Formula  Symmetry  Method  Remark  Result
Y2Er2Tm5Hg4Ir2  Fm-3m  ML-DFT-r2SCAN  4f levels left out  estimated band-gap energy 0.00 eV
Ca8Rh3Au2  Cmmm  ML-DFT-r2SCAN  -  estimated band-gap energy 0.00 eV
CaAl3As3O11  P-3  ML-r²SCAN+rVV10  without LO-TO splitting  highest-frequency Γ mode without LO–TO splitting 1001 cm⁻¹
BaMg2Zr3F18  I-4m2  ML-DFT-PBEsol  -  modulus of rigidity (G) 30.0 GPa
a-Co–Fe (63 at.% Co and 37 at.% Fe)  -  ML-DFT-r2SCAN  a learned potential made the glass; the modulus is about 15% above a fully relaxed glass's  E 162 GPa
amorphous Ge33Sb5Te62  -  ML-r²SCAN+rVV10  a learned potential made the glass  mass per unit volume 5.52 g/cm3
La8Ti2Si3Ni3Rh6  Pmm2  ML-DFT-r2SCAN  -  formation energy from the elements -0.74 eV atom⁻¹
cubic ThNiSn(100) with an orthorhombic Y3TaO7(110) overlayer  -  ML-r²SCAN+rVV10  this method failed a lab check  interface separation energy 1.51 J m⁻²